Estimated by a model fitted to DFT

Crystal  Functional  Remark  Result
Ti₆Ge₅(110)/CuSe₂(001) interface  ML-estimated r2SCAN+rVV10  -  interface separation energy 2.68 J m⁻²
Cu(111) on Al-ended V2AlC(0001) (211 MAX structure)  ML-estimated r2SCAN+rVV10  this method has passed no lab check, and failed one on pairs that react  work of interfacial separation per unit area 3.46 J m⁻²
Cr₃Si(111)/BaTiSi₃O₉(0001) interface  ML-estimated r2SCAN+rVV10  this method failed a lab check: work of separation  interface separation energy 1.93 J m⁻²
Mo(110)/ε-GaSe(0001) interface  ML-estimated r2SCAN+rVV10  this method failed a lab check: work of separation  interface separation energy 1.23 J m⁻²
Fm-3m LaTe(100) on Pm-3m LaCd(100)  ML-estimated r2SCAN+rVV10  -  interface separation energy 1.18 J m⁻²
Mo(110) coating on corundum-type In₂O₃(011̄2)  ML-estimated r2SCAN+rVV10  this method failed a lab check: a work of adhesion's change between two substrates  work of interfacial separation per unit area 3.04 J m⁻²
TaB(010)/TaN(101̄0) [P6̄m2] interface  ML-estimated r2SCAN+rVV10  -  interface separation energy 4.05 J m⁻²
Ti(0001)/PbS(110) interface  ML-estimated r2SCAN+rVV10  this method failed a lab check: work of separation  interface separation energy 2.66 J m⁻²
Bi(0001) coating on α-silicon nitride-type Si₃N₄(101̄0)  ML-estimated r2SCAN+rVV10  this method failed its lab check  work of interfacial separation per unit area 0.66 J m⁻²
Cs(111)/PbSe(111) interface  ML-estimated r2SCAN+rVV10  this method failed a lab check: work of separation  interface separation energy 0.85 J m⁻²
GdGaO₃(100)/LaCrO₃(100) interface  ML-estimated r2SCAN+rVV10  -  interface separation energy 3.17 J m⁻²
Lu₂Ti₂O₇(110)/Lu₂Sn₂O₇(110) interface  ML-estimated r2SCAN+rVV10  -  interface separation energy 1.74 J m⁻²
MgGeP₂(110)/NdS₂(100) interface  ML-estimated r2SCAN+rVV10  -  interface separation energy 0.76 J m⁻²
Rh(100)/Ag₃Sn(001) interface  ML-estimated r2SCAN+rVV10  -  interface separation energy 3.23 J m⁻²
Pm-3m NiAl(110) on R-3 Ba2BiSbO6(10-14)  ML-estimated r2SCAN+rVV10  this method failed a lab check: work of separation  interface separation energy 1.58 J m⁻²
I4/mmm La2BiO2(101) on I4/mmm WSi2(001)  ML-estimated r2SCAN+rVV10  -  interface separation energy 1.66 J m⁻²
Sc(0001) on Sc-ended ScB2(11−21) (aluminium diboride structure)  ML-estimated r2SCAN+rVV10  this method has passed no lab check, and failed one on pairs that react  work of interfacial separation per unit area 2.41 J m⁻²
Mo₃Si(110)/ThRh₃(100) interface  ML-estimated r2SCAN+rVV10  -  interface separation energy 5.34 J m⁻²
NdHg(110)/TaMoN(001) interface  ML-estimated r2SCAN+rVV10  -  interface separation energy 1.69 J m⁻²
YB₁₂(110)/Lu₂Sn₂O₇(110) interface  ML-estimated r2SCAN+rVV10  this method failed a lab check: work of separation  interface separation energy 2.19 J m⁻²
Ba₂ZnN₂(101)/Cu₂S(102) interface  ML-estimated r2SCAN+rVV10  -  interface separation energy 1.37 J m⁻²
I4/mmm In(101) on R-3m CsICl2(12-32)  ML-estimated r2SCAN+rVV10  this method failed a lab check: work of separation  interface separation energy 0.25 J m⁻²
Rh(001) coating on NaCl(110)  ML-estimated r2SCAN+rVV10  this method failed a lab check: a work of adhesion's change between two substrates  work of interfacial separation per unit area 0.78 J m⁻²
NiSi(001)/RbNdSe₂(101̄1) interface  ML-estimated r2SCAN+rVV10  this method failed a lab check: work of separation  interface separation energy 0.84 J m⁻²